{"formula": "orthorhombic Li3Zn3CuGe9Au2", "sg": "Pmmm", "xc": "ML-r²SCAN", "ΔE_f [eV/atom]": -0.10}
{"formula": "tetragonal Mn2Tl4V5As4P4", "sg": "P-42m", "xc": "ML-r²SCAN", "ΔE_f [eV/atom]": -0.43}
{"formula": "triclinic Bi23Ge2SbO40", "sg": "P1", "xc": "ML-r²SCAN", "ΔE_f [eV/atom]": -1.35}
{"formula": "trigonal Mg7Mn5V4Te16", "sg": "P-3c1", "xc": "ML-r²SCAN", "ΔE_f [eV/atom]": -0.78}